Estimated by a model fitted to DFT

P63/mmc Ru(0001) on I4/mcm W2B(211) by surrogate r²SCAN+rVV10 → interface separation energy 5.71 J/m²
tetragonal indium bismuthide (001) with a cubic AuZn(110) overlayer by surrogate r²SCAN+rVV10 → interface separation energy 0.91 J/m²
Fm-3m Pb(111) on Pnma TiSi(110) by surrogate r²SCAN+rVV10 → interface separation energy 1.45 J/m²
rhombohedral silver thioarsenite (11-20) with a tantalum nitride (11-20) [P-62m] overlayer by surrogate r²SCAN+rVV10 (remark: this method failed a lab check: work of separation) → interface separation energy 0.69 J/m²
lanthanum(001)/Al-terminated lithium aluminate (101) interface by surrogate r²SCAN+rVV10 (remark: this method failed a lab check: a work of adhesion's change between two substrates) → work of interfacial separation per unit area 2.01 J/m²
cubic lanthanum(100) with an orthorhombic platinum silicide (100) overlayer by surrogate r²SCAN+rVV10 → interface separation energy 3.52 J/m²
orthorhombic V2MoO8(010) with a cubic palladium(110) overlayer by surrogate r²SCAN+rVV10 (remark: this method failed a lab check: work of separation) → interface separation energy 1.69 J/m²
calcium(001)/baddeleyite-structured zirconia(001) interface by surrogate r²SCAN+rVV10 (remark: this method failed a lab check: a work of adhesion's change between two substrates) → work of interfacial separation per unit area 1.67 J/m²
cubic gold(110) with an orthorhombic dinickel silicide (001) overlayer by surrogate r²SCAN+rVV10 → interface separation energy 2.89 J/m²
cubic cobalt disilicide (111) with a tetragonal NbPd3(112) overlayer by surrogate r²SCAN+rVV10 → interface separation energy 3.58 J/m²
I4/mmm TiGa3(101) on P-6m2 WC(11-20) by surrogate r²SCAN+rVV10 → interface separation energy 3.72 J/m²
rhombohedral SrZrN2(10-14) with a cubic LuIr2(110) overlayer by surrogate r²SCAN+rVV10 (remark: this method failed a lab check: work of separation) → interface separation energy 2.72 J/m²
orthorhombic sodium tetrafluoroaluminate (010) with a rhombohedral RbYS2(10-14) overlayer by surrogate r²SCAN+rVV10 → interface separation energy 0.29 J/m²
cubic strontium selenide (100) with a hexagonal holmium(0001) overlayer by surrogate r²SCAN+rVV10 (remark: this method failed a lab check: work of separation) → interface separation energy 0.92 J/m²
cubic iridium triantimonide (110) with a cubic indium antimonide (110) overlayer by surrogate r²SCAN+rVV10 → interface separation energy 1.3 J/m²
R-3m RbLuSe2(10-14) on P63/mmc SrAgP(10-10) by surrogate r²SCAN+rVV10 → interface separation energy 0.61 J/m²
orthorhombic tantalum iridium telluride (001) with a hexagonal palladium silicide (0001) overlayer by surrogate r²SCAN+rVV10 → interface separation energy 1.21 J/m²
cubic hafnium carbide (100) with a cubic ScPt3(100) overlayer by surrogate r²SCAN+rVV10 → interface separation energy 3.23 J/m²
cubic ThRh3(100) with a hexagonal NbAu2(11-20) overlayer by surrogate r²SCAN+rVV10 → interface separation energy 4.41 J/m²
platinum(001)/scandium phosphate (100) interface by surrogate r²SCAN+rVV10 (remark: this method failed a lab check: a work of adhesion's change between two substrates) → work of interfacial separation per unit area 0.76 J/m²
hexagonal Hf3Al3C5(0001) with a cubic LaMg(100) overlayer by surrogate r²SCAN+rVV10 → interface separation energy 2.34 J/m²
cubic ZrIr3(111) with a cubic YPt3(100) overlayer by surrogate r²SCAN+rVV10 → interface separation energy 4.32 J/m²
hexagonal indium nitride (0001)A with a trigonal SrZn2P2(0001) overlayer by surrogate r²SCAN+rVV10 → interface separation energy 1.81 J/m²
P63/mmc Nb2AlC(0001) on Fddd BaAu2P4(001) by surrogate r²SCAN+rVV10 (remark: this method failed a lab check: work of separation) → interface separation energy 3.86 J/m²